## Y2In3Al (space group R-3m)
ML-r2SCAN meta-GGA results
remark: probably metallic, and in good metals electrons carry most of the heat
κ_L,min: 0.641 W/m-K

## Pd4Zr3Mg (space group I4/mmm, #139)
ML-r2SCAN meta-GGA results
remark: probably metallic, and in good metals electrons carry most of the heat
κ_L,min: 0.631 W/m-K

## TaLiTe7HO12 (space group P1, #1)
ML-r2SCAN meta-GGA results
κ_L,min: 0.531 W/m-K

## W2SnIn10Se18 (space group Amm2, #38)
ML-r2SCAN+rVV10 results
κ_L,min: 0.368 W/m-K

## Ag5Cu3 (space group P4mm, #99)
ML-r2SCAN meta-GGA results
remark: probably metallic, and in good metals electrons carry most of the heat
κ_L,min: 0.680 W/m-K

## TaHg5N4F2 (space group Amm2, #38)
ML-r2SCAN meta-GGA results
remark: probably metallic, and in good metals electrons carry most of the heat
κ_L,min: 0.430 W/m-K

## Ir13Er3B2 (space group P-1, #2)
ML-r2SCAN meta-GGA results
remark: probably metallic, and in good metals electrons carry most of the heat
κ_L,min: 0.85 W/m-K

## Ga2InAs3 (space group P-3c1, #165)
ML-r2SCAN+rVV10 results
κ_L,min: 0.665 W/m-K

## Ca5Sn4Y3 (space group P-1, #2)
ML-r2SCAN meta-GGA results
remark: probably metallic, and in good metals electrons carry most of the heat
κ_L,min: 0.558 W/m-K

## CuGeAsSe (space group R3m)
ML-r2SCAN meta-GGA results
remark: probably metallic, and in good metals electrons carry most of the heat
κ_L,min: 0.669 W/m-K

## CrCoO(BO3) (space group Pnma)
ML-r2SCAN+U results
κ_L,min: 2.00 W/m-K

## Ba2CuAl2P3 (space group P63/mmc)
ML-r2SCAN meta-GGA results
remark: probably metallic, and in good metals electrons carry most of the heat
κ_L,min: 0.753 W/m-K

## Rh9Bi8 (space group R-3m, #166)
ML-r2SCAN+rVV10 results
remark: probably metallic, and in good metals electrons carry most of the heat
κ_L,min: 0.545 W/m-K

## Pd5C3Bi (space group P4/nbm, #125)
ML-r2SCAN meta-GGA results
remark: probably metallic, and in good metals electrons carry most of the heat
κ_L,min: 0.765 W/m-K

## BeGd2B2O7 (space group P-421m, #113)
ML-r2SCAN meta-GGA results
κ_L,min: 1.90 W/m-K

## ZnGeSe2 (space group Pmn21, #31)
ML-r2SCAN+rVV10 results
κ_L,min: 0.553 W/m-K

## Ta2Sr2O7 (space group Fd-3m, #227)
ML-r2SCAN meta-GGA results
κ_L,min: 1.38 W/m-K

## FePd6Si (space group Im-3m)
ML-r2SCAN meta-GGA results
remark: probably metallic, and in good metals electrons carry most of the heat
κ_L,min: 0.93 W/m-K

## SrMnSi (space group P4/nmm)
ML-r2SCAN+rVV10 results
remark: probably metallic, and in good metals electrons carry most of the heat
κ_L,min: 0.734 W/m-K

## In2ZnSe2Te2 (space group C2/m, #12)
ML-r2SCAN+rVV10 results
κ_L,min: 0.371 W/m-K

## Ga8PdSc2 (space group P4/mmm, #123)
ML-r2SCAN meta-GGA results
remark: probably metallic, and in good metals electrons carry most of the heat
κ_L,min: 0.790 W/m-K

## SnSi (space group P63mc, #186)
ML-r2SCAN meta-GGA results
κ_L,min: 0.702 W/m-K

## Co2Fe2MnGe5 (space group P4/mmm, #123)
ML-r2SCAN meta-GGA results
remark: probably metallic, and in good metals electrons carry most of the heat
κ_L,min: 1.10 W/m-K

## Nb2USe7 (space group Cmcm, #63)
ML-r2SCAN+U results
remark: probably metallic, and in good metals electrons carry most of the heat
κ_L,min: 0.427 W/m-K